Properties predicted by machine learning for possibly hypothetical materials (not simulated directly):

Crystal & Space group & System & Functional & Remark & Result \\
\hline
Ir & No. 225 & Cu at infinite dilution & ML-r²SCAN & - & heat of solution from its element 0.5 eV \\
TiN(100)/monolayer Sb$_2$Te$_3$ & - & - & ML-r2SCAN+rVV10 with HSE06 band edges & this method failed a lab check & electron barrier -0.5 eV \\
In$_2$Ni$_3$Si$_4$ & No. 64 & neutral Ni vacancy, Ni-rich & ML-r²SCAN & - & defect formation energy 1.5 eV \\
(301) Tb$_2$BeGe$_2$ surface & No. 127 & - & an ML model of the study of adsorption in HSE06+D4 (starting from r2SCAN's structures) & - & adsorption energy of O by HSE06+D4 -2.9 eV \\